ML-r2SCAN+rVV10 predicts that a (001) slab of HfPoS4 [P2/m] has a VBM depth below vacuum of 6.50 eV.

ML-DFT-r2SCAN gives the (001) surface of Nb2AsPO10 [P-1] a VBM depth below vacuum of 8.40 eV.